ML estimates (not simulated directly)

ML-r2SCAN+rVV10 predicts that CeO2(111) covered by Sb(0001) (remark: this method failed a lab check) has a work of separation of 0.36 J/m².
ML-r2SCAN+rVV10 gives anatase-structured TiO2(101) covered by Sb(0001) (remark: this method failed a lab check) a work of separation of 0.30 J/m².
ML-r2SCAN+rVV10 predicts that WC-terminated W2C(110) covered by Pb(111) (remark: this method failed a lab check) has a work of separation of 1.96 J/m².
ML-r2SCAN+rVV10 gives YAlO3(001) covered by Ni(111) (remark: this method failed a lab check) a work of separation of 1.63 J/m².